Estimates, from a fitted model

ML-estimated melting point [kelvin]:
rubidium calcium chloride (RbCaCl$_{3}$): 1032
Bi$_{2}$Rh$_{3}$OSe (C2/m, #12): 1206
BO: 1035
AsCl5: 248
strontium magnesium iron oxide (Sr$_{2}$MgFe$_{2}$O$_{6}$): 1761
Nb$_{0.9}$Ir$_{0.1}$ intermetallic: 2276
Ti2Rh (I41/amd): 1800
lanthanum germanide (LaGe$_{3}$): 1374
Au$_{3}$Sn$_{4}$ intermetallic: 679
Gd3GaS6: 1630
Ag$_{2}$Sn(AsS$_{3}$)$_{2}$: 760
TmBr3: 1174
ordered Cs$_{0.5}$Li$_{0.5}$: 385
Li$_{5}$Gd intermetallic (P6/mmm, #191): 588
barium hafnium telluride (BaHf$_{2}$Te$_{5}$): 1591
In$_{2}$Te$_{2}$Ag$_{3}$: 843
PF3: 184
CeIr6: 2350
HfMg$_{2}$ intermetallic: 1255
Rb2LaCl5: 950
Tl3CeI6: 762
Na8PtO6: 1179
indium dysprosium sulfide (In$_{1.885}$Dy$_{0.2}$S$_{3}$) (Fd$\bar{3}$m, #227): 1346
copper calcium oxide (Cu$_{0.9}$Ca$_{0.1}$O): 1387